Estimates for ideal, clean interfaces

[ML-r2SCAN+rVV10] TiC(100) grown on ZnAl2Te4(100) (remark: this method failed a lab check: work of separation): work of separation = 0.3 J/m²